Task: estimate the ML-DFT (r2SCAN) result for orthorhombic Ac1 Ca1 H2 Sb1 in Cmcm, No. 63.
Answer: mean electron effective mass 0.3 m_e

Task: estimate the ML-DFT (r2SCAN) result for monoclinic As4 Se1 Te3 W2 in P2_1/c, No. 14.
Answer: mean electron effective mass 0.6 m_e

Task: estimate the ML-r2SCAN+rVV10 result for Sr6CeN7Cl4 in P4/nmm.
Answer: mean electron effective mass 1.9 m_e

Task: estimate the ML-r2SCAN+rVV10 result for Rb2Al2TeS3 in C2.
Answer: mean electron effective mass 0.4 m_e

Task: estimate the ML-r2SCAN+rVV10 result for Rb4IClF2 in R32.
Answer: mean electron effective mass 0.4 m_e

Task: estimate the ML-r2SCAN+rVV10 result for orthorhombic Cs2 Ni1 Te2 in Cmmm, No. 65.
Answer: mean electron effective mass 0.9 m_e

Q: What does ML-DFT (r2SCAN) give for monoclinic Ac1 Ba2 N4 Pa1 in P2/m, No. 10?
A: The mean electron effective mass is 0.5 m_e.

Task: estimate the ML-r2SCAN+U result for triclinic I4 Mn1 Na5 in P-1, No. 2.
Answer: mean electron effective mass 1.1 m_e

Q: What does ML-r2SCAN+U give for orthorhombic Al1 Co1 Ni2 O7 Sr2 in Ima2, No. 46?
A: The mean electron effective mass is 11 m_e.

Task: estimate the ML-r2SCAN+U result for Ba2NiRhO6 in Fm-3m.
Answer: mean electron effective mass 4 m_e

Task: estimate the ML-r2SCAN+U+rVV10 result for monoclinic CoSO3·H2O in P2_1/c, No. 14.
Answer: mean electron effective mass 31 m_e

Q: What does ML-r2SCAN+rVV10 give for hexagonal H1 P3 Sr5 in P6_3/mcm, No. 193?
A: The mean electron effective mass is 1.1 m_e.

Q: What does ML-r2SCAN+U give for rhombohedral Fe1 O8 Po1 Se2 in R-3, No. 148?
A: The mean electron effective mass is 0.7 m_e.

Q: What does ML-r2SCAN+rVV10 give for orthorhombic H1 O6 Sb2 Sc1 in Pca2_1, No. 29?
A: The mean electron effective mass is 1.0 m_e.

Q: What does ML-DFT (r2SCAN) give for cubic Fe1 Mn1 Si1 Ta1 in F-43m, No. 216?
A: The mean electron effective mass is 0.6 m_e.

Q: What does ML-DFT (r2SCAN) give for orthorhombic O16 S4 Sc3 Tl4 Y1 in Cmcm, No. 63?
A: The mean electron effective mass is 1.3 m_e.